Estimates from a network trained on simulations for materials that may not exist (not calculations).

We ran ML-r²SCAN+rVV10 on orthorhombic Cd2 Ga1 S2 Sb1 in Cmc21 and found that its G is 21.1 GPa.
We ran ML-r2SCAN meta-GGA on the (010) surface of ZrGe11N16 in Pm and found that its ionization potential (IP) is 5.36 eV.
When YScO3(100) on a Ba2MgWO6(110) substrate is calculated with ML-r²SCAN+rVV10 (remark: this method failed a lab check), the work of separation is 1.67 J m-2.
We ran ML-HSE06 with spin–orbit coupling on Si0.4375Ge0.5625/Zn0.9375Mg0.0625S0.3125Se0.6875 on AlAs0.5P0.5(001) (remark: this method failed a lab check) and found that its ΔE_v (first layer relative to the second layer) is 1.37 eV.
We ran ML-r2SCAN meta-GGA on tetragonal Mn2 Si1 Ti1 in P4/mmm and found that its room-temperature resistivity is 26.4 μΩ·cm.
When SiO2/HfO2 (amorphous, oxide dipole layer with Sr/Ag = 75/25) is calculated with ML-r2SCAN meta-GGA (remark: a learned potential made the glass; this method failed a lab check; the HfO2 is largely crystalline), the ΔVt is -1.247 V.
When the interface between Ni2Ge and Si(110), with interfacial Mg is calculated with ML-r²SCAN with HSE06 band edges (remark: this method failed a lab check), the Schottky barrier height for electrons is 0.44 eV.
We ran ML-r²SCAN+rVV10 on Pt(001) bonded to YOF(0001) (remark: this method failed a lab check) and found that its work of separation is 0.54 J m-2.
We ran ML-r²SCAN+rVV10 on trigonal Ag2 Na2 S4 Ti1 in P-3m1 and found that its incompressibility is 51.3 GPa.
When monoclinic Ag1 Si4 Sr8 in C2/m is calculated with ML-r2SCAN meta-GGA, the bare plasma frequency ω_pl is 1.23 eV.
We ran ML-r²SCAN+rVV10 on monoclinic Ni1 Se4 Te1 in C2/m and found that its formation enthalpy is -0.09 eV/atom.
We ran ML-r²SCAN+U on Ni3OF5 in C2 (at 300 K) and found that its κ_lat without phonon-isotope scattering is 6.7 W/(m K).
We ran ML-DFT (PBEsol) on orthorhombic Co1 Ni2 Y1 in Cmcm and found that its G is 53 GPa.
When pyrochlore Pt2In2O7 is calculated with ML-r²SCAN+U, the G is 111 GPa.
We ran ML-r2SCAN meta-GGA on orthorhombic B2 Mn1 in Pmmn and found that its bare plasma frequency ω_pl is 1.96 eV.
When Cd(0001) bonded to NaTaO3(010) is calculated with ML-r²SCAN+rVV10 with HSE06 band edges, the Schottky barrier height for electrons is 0.46 eV.
We ran ML-r2SCAN meta-GGA on RhAg8 in I4/mmm and found that its bare plasma frequency ω_pl is 5.46 eV.
We ran an ML model of a learned potential on amorphous Ga30Te35S35 and found that its volumetric mass density is 4.43 g/cm3.
We ran ML-r2SCAN meta-GGA on the Pd_Ga + Ga_Pd antisite pair in tetragonal Ga1 Mg4 Pd5 in P4/mmm (charge: 0) and found that its formation energy of a close antisite pair is 0.89 eV.
We ran ML-r²SCAN+rVV10 on monoclinic O4 Sn1 Ti1 in P2/c (temperature: 300) and found that its average LTC at 300 K excluding isotope scattering, from r2SCAN Boltzmann transport calculations is 11.2 W/(m K).
We ran ML-r2SCAN meta-GGA on tetragonal Co1 Ga2 Hg5 in I4/mmm and found that its incompressibility is 55 GPa.
When bilayer ScFeI is calculated with ML-r²SCAN+rVV10 (remark: this method failed a lab check), the work of separation is 0.305 J m-2.
We ran an ML model of the study of a defect (r²SCAN, against HSE06's band edges) on interstitial Zn (Zn_i) in triclinic In4 O12 Sn3 in P-1 (remark: further charges may be stable) and found that its formation energy of the defect with the Fermi level at mid-gap, under growth conditions that favour it is -1.30 eV.
When K2VSe4 in Pbca is calculated with ML-r²SCAN+rVV10, the conduction-band effective mass is 3.4 m_0.